Rough figures, taken from calculations and perturbed at random

approximate HSE06 run on wurtzite GaN, arsenic at a nitrogen site paired with a Ca_Ga substitution (remark: As_N–Ca_Ga(+4) can rearrange into a lower defect; As_N–Ca_Ga(+4) may not be converged; As_N–Ca_Ga can rearrange into a lower defect; the host may rearrange around As_N–Ca_Ga(+4)) finished: transition level above valence band (+4/+3) = 0.29 eV
approximate HSE06 run on monoclinic ZrO2, V_O-H_i complex (remark: the atom fills the vacancy) finished: location of ε(+1/0) above the valence band edge = 4.89 eV